formula; symmetry; method; Pugh's ratio B/G
Bi2CdO6; P42/mnm; ML-r2SCAN+U; 2.76
HfN5Zr4; I4/m; ML-DFT (r2SCAN); 1.69
As6Fe7S24; Cmc21; ML-r2SCAN+U; 1.60
AlB2Ni5Zr2; P4/mbm; ML-DFT (r2SCAN); 2.61
Co2Fe2IrPdSc2; R3m; ML-DFT (r2SCAN); 2.57
Ni3RhSi4; Pm; ML-DFT (r2SCAN); 2.09
Cu4NbPd; F-43m; ML-DFT (r2SCAN); 2.28
Ca3GaO; Pm-3m; ML-r2SCAN+rVV10; 1.44
GdIr3Ti2; P6/mmm; ML-DFT (r2SCAN); 2.34
MgB2Mn9; P4/mmm; ML-DFT (r2SCAN); 1.199
Cu3GeTe8Y4Zn4; P-4m2; ML-r2SCAN+rVV10; 2.35
Ba4MnZn3; Pmmm; ML-DFT (r2SCAN); 1.57
Rh3B; P6322; ML-DFT (r2SCAN); 3.93
Cd3FeO4; I4/mmm; ML-r2SCAN+U; 2.69
Ru4VZn; C2/m; ML-DFT (r2SCAN); 2.15
BeRhSr; P4/nmm; ML-DFT (r2SCAN); 1.60